Estimated by a model fitted to DFT

When TaSe3(10-2) (P21/m) grown on MnPd(110) (P4/mmm) is calculated with estimated r²SCAN+rVV10, the work of separation is 1.39 J/m².
We ran estimated r²SCAN+rVV10 on Fm-3m ThO2(110) on Pnma LaGaO3(001) and found that its work of separation is 1.46 J/m².